Within ML-HSE06, RbBi(SO₄)₂ (R-3) is found to have an estimated band gap of 5.87 eV.
Within ML-HSE06, AgTaGeO₅ (C2/c) is found to have an estimated band gap of 3.83 eV.
Within ML-DD-RSH-CAM with spin-orbit coupling, NdZnPO (R-3m) (remark: 4f levels left out) is found to have an estimated band gap of 2.00 eV.
Within ML-HSE06, La4AsPSe2 (P2/m) is found to have an estimated band gap of 0.00 eV.